ML estimates (not simulated directly):

## AlTaO4 (space group Pbcn), Zr(Ta)
ML-HSE06 hybrid DFT results
remark: further charges may be stable
charge-state transition level (+1/0) referenced to the VBM: 0.20 eV